Values estimated by a neural network for real and hypothetical materials

ML-r2SCAN+U predicts that MnVF6 [P-1] (remark: without LO-TO splitting) has a highest zone-center phonon of 611 cm-1. ML-DFT-r2SCAN predicts that HfRh deposited on Ga2AsP(001) has an interface energy of 0.47 J/m². an ML model of a dielectric-dependent hybrid + SOC gives a Sr0.5Pb0.5Zr0.75Ti0.25O3/LaAl0.5Y0.5O3 heterostructure, pseudomorphic on Sr0.5Pb0.5ZrO3(001) (remark: this method failed a lab check) a hole barrier from the first layer into the second of 0.73 eV. ML-RPBE gives a (2 1 0)-oriented surface of V6RhCu [Pm-3] an adsorption energy of Cl by RPBE of -2.16 eV.